Estimates from a network trained on simulations for possibly hypothetical materials (not first-principles results)

Formula & Space group & Case & Theory & Result \\
\hline
TiNiSb & P4/nmm & - & ML-r2SCAN+rVV10 & second-order elastic constant C12 97 GPa \\
K₂V₂Tc₂O₁₃ & I4̄m2 & - & ML-r2SCAN & sum of IR intensities 12424 km/mol \\
LaMg₂CuBiAu₂ & P6̄m2 & - & ML-r2SCAN+rVV10 & CIELAB lightness L* 78 \\
TlTmTe₂ & R3̄m & T = 300 K & ML-r2SCAN+rVV10 & lattice contribution to the thermal conductivity with 100 nm grains 1.0 W/(m K) \\
SrYGe₃ & Cmcm & - & ML-r2SCAN & magnetic moment 0.00 μ_B/atom \\
Am₂SiMoO₈ & I4̄ & - & ML-r2SCAN shifted to the HSE06 gap & nc(589 nm) 2.3 \\
Ta₃CuAl₂C & C2/m & - & ML-r2SCAN & DOS at the Fermi level 0.33 per eV per atom \\
zirconium monosulfide & Pnma & - & ML-r2SCAN & second-order elastic constant C12 107 GPa \\
La4GaSiN & Cmcm & - & ML-r2SCAN & spectral reflectance R(λ) at 450 nm 43 % \\
Na₃LiBe₂F₈ & P4₁ & - & ML-r2SCAN+U & Debye temp. 424 K \\
Ca₂InSn & Amm2 & - & ML-r2SCAN & DOS at the Fermi level 0.26 per eV per atom \\
BaCaAl₄O₈ & Imm2 & - & ML-r2SCAN & dE_g/dP 59 meV/GPa \\